Estimates, from a fitted model

# ML-estimated average volume per atom [Å³]; ML-estimated Debye temperature [K]
ZrH4Mo6BrO (P2_1/c): 12.02 370
CuInW2O7: 11.85 371
K6S2ClO8F: 18.18 289
NaMgP: 21.4 432
CoMnF6: 12.02 381
KHoSe2: 28.5 237
RbPrS4: 26.2 245
K2Rb4Co2O5: 21.3 214
Ca3Li4Sb4: 23.8 283
YbZrAs: 21.8 246
elemental fluorine (P6_3/mmc): 15.11 156
K2Mn3P2H2O10: 12.24 427
ZrGa5HgH2 (P2_1/c): 15.58 257
GdAgCO3F2: 12.35 297
Mg2Zr3Al4Si7: 17.74 496
FSeTm: 20.6 270